A machine-learned model estimated all of the following values to approximate the stated functional; they are not calculations or measurements. Some random noise has been added.

Q: What is the ML-estimated r2SCAN+rVV10 relaxed separation work for Tl(0001)/TaC(001) with 5.0 atoms of Cl per square nanometre between film and substrate (remark: this method has passed no lab check, and failed one on pairs that react)? A: 0.7 J/m².
Note that the ML-estimated r²SCAN interfacial segregation energy for interstitial Ti at the Sc/Ge(100) interface (remark: an idealized interface) is -0.9 eV.
Going by ML-estimated r²SCAN, the bulk-to-interface transfer energy (dopant energy at the best interface site minus that in the semiconductor) for the WGe2/Si(100) heterointerface hosting an extra O atom between lattice sites (remark: an idealized interface) should be about -0.6 eV.
With ML-estimated r²SCAN, the segregation energy (minimum dopant energy over interface sites minus its energy within the semiconductor) for an interstitial Ni atom at the interface of Si(100) with an overlayer of Hf3Ge2 (remark: an idealized interface) is -1.2 eV.
For the Al_Si substitutional defect located at the Si(110)/YRh5 boundary (remark: an idealized interface), the segregation energy (minimum dopant energy over interface sites minus its energy within the semiconductor) expected from ML-estimated r²SCAN is about -2.1 eV.
ML-estimated HSE06 binding energy of the added interstitial for an interstitial Zr atom trapped by a vacancy decorated with four N on adjacent substitutional sites in diamond cubic Si (Fd-3m) (remark: all defects neutral): 1.17 eV.
